A fitted model's guesses for known or invented materials (not calculations)

crystal & space group & system & method & remark & result \\
\hline
Al0.25Ga0.75As/In0.25Al0.75As0.5P0.5 on GaAs(001) & - & - & ML-HSE06 + spin-orbit coupling & - & estimated second layer's gap 2.02 eV \\
MgMnRuCu & P4mm, no. 99 & - & ML-r²SCAN & - & unscreened plasma energy of free electrons 3.64 eV \\
V3SnC & Cmcm & - & ML-r²SCAN & - & mean interband ε2 from 800 to 2500 nm 38.5 \\
Na₂MgSnBr₆ & R3, no. 146 & - & ML-r²SCAN & - & r2SCAN gap without the coupling 3.37 eV \\
Te₅P₉ & Fdd2, no. 43 & - & ML-r2SCAN+rVV10 & - & interband ε2 (3 eV) 12.4 \\
YRh2 on AlGaN2(10-10) & - & - & ML-r2SCAN with HSE06 band edges & this method failed a lab check & hole barrier 2.09 eV \\
CuBSeS & Cc, no. 9 & F_Se, in the growth environment that most promotes this defect & ML-r2SCAN with HSE06 band edges & further charges may be stable & formation energy with Fermi level at valence band top (charge -1) 3.92 eV \\
ZrTa₆Sb₆ & P4₁, no. 76 & - & ML-r²SCAN & - & universal anisotropy index 0.49 \\